# Neural-network predictions for materials that may not exist (not first-principles results)

ReZr deposited on a-HfO₂, with 2 O/nm² at the interface was studied in ML-r2SCAN meta-GGA (remark: a learned potential made the glass; this method failed a lab check), where its EWF equals 3.6 eV.
Within ML-r2SCAN meta-GGA, Y₂AlCrO₆ in P2₁/c is found to have an estimated energy band gap of 3.0 eV.
Within ML-r2SCAN meta-GGA, BaNaAgAsSe4 in P-1 is found to have an effective hole mass of 1.4 m_e.
Within ML-r2SCAN meta-GGA, crystalline CrNb deposited on a-SiO₂ (remark: a learned potential made the glass) is found to have a work of adhesion Wad for rigid separation of 2.4 J/m^2.
Within ML-HSE06 hybrid DFT, the tellurium self-interstitial in AgMnInTe₃ in Cm (remark: further charges may be stable) is found to have a (0/+) donor level above the valence band of 0.2 eV.
Pm-3m ZrRu(110) on R-3c In5Cl9(11-20) was studied in ML-r2SCAN+rVV10 with HSE06 band edges (remark: this method failed a lab check), where its Schottky barrier height for electrons equals 0.9 eV.
Within ML-r2SCAN+U, Sr₂Mn(PO₄)₂·2H₂O in P1̄ (absolute temperature 300 K) is found to have a phonon thermal conductivity of the isotopically pure crystal of 2.3 W/m-K.
Within ML-r2SCAN+rVV10 with HSE06 band edges, a substitutional lithium impurity at the calcium site in Ca₂Bi₂Se₅ in P3̄m1 (remark: further charges may be stable) is found to have a (-/0) acceptor level above the valence band of 0.0 eV.